Estimates, from a fitted model

compound | ML-estimated bandgap [electronvolts]
AlIn12Te14: 0.67
SSbZn: 1.14
Ca2Cu2GeO2S2: 2.53
Cs6Nd4O12Zn3: 4.25
As2PdRb2S6: 1.69
InSb0.1P0.9: 1.12
GdLu3S5.8Se0.2 (P21/m, monoclinic): 2.17
Cu4SCl2O4: 2.89
Sc0.3Sb1.7Te3: 0.37
KLaMo2O6: 0.86
SrCu2SSe4: 1.34
CoC2(SO)2: 2.83
AgFeP3S9Sb: 1.41
GaRbTe2: 1.70
Ca2O15S3V2: 2.50
CdLiN (F-43m, cubic): 1.02
NiIn1.25Ga0.75S4: 1.48
Cu2KNbS4: 2.41
Na0.2K0.8Ag2PS4: 2.91
KTiSbO5: 3.21
CsZr1.04W0.96O6: 3.61
AlAs2Rb3: 1.25
AgNi2Sn0.9Cr0.1Se4: 0.72
K1.97Rb0.03S: 2.14
Ca0.08Zn0.92S0.04O: 3.28
DyRbS4Si: 3.55
Tl6CuTe1.6W0.4O10: 2.21
Na2Rb3Se4Tb: 2.71
FeO4TmZn: 2.20
Ce3Bi2.4Sb1.6Pt3: 0.07
EuP0.7V0.3Se4: 1.34
BiFTe: 0.70